Estimated by a model fitted to DFT

Crystal; Case; Method; Migration barrier [eV]
GaN; interstitially diffusing Y carrying total charge +1, wurtzite; surrogate r2SCAN; 1.73